## In₂Te₃MoRuSe₃ in P1̄
ML-r2SCAN+rVV10 results
bulk modulus B_0: 36.8 GPa